Machine-learning estimates, not calculations

crystal	theory	remark	work of separation [J/m²]
PaN(100)/CdAs₂O₆(101̄2)	ML-r2SCAN+rVV10	this method failed a lab check: work of separation	3.97
Sr(101̄0)/YGa₂(101̄1)	ML-r2SCAN+rVV10	-	1.5
FePd(101)/BaAl₂O₄(0001)	ML-r2SCAN+rVV10	this method failed a lab check: work of separation	1.74
AuZn(111)/PtTe(0001)	ML-r2SCAN+rVV10	-	1.05
Cu(111) on Ti-ended Ti2GaC(0001) (211 MAX structure)	ML-r2SCAN+rVV10	this method has passed no lab check, and failed one on pairs that react	4.17
K(110) on TiO2(110) (brookite structure)	ML-r2SCAN+rVV10	this method failed a lab check: a work of adhesion's change between two substrates	1.26
Nb₃Sn(110)/Zr₅Te₄(100)	ML-r2SCAN+rVV10	-	1.95
Pm-3n Nb3Au(100) on Fm-3m Rb2O(100)	ML-r2SCAN+rVV10	this method failed a lab check: work of separation	1.44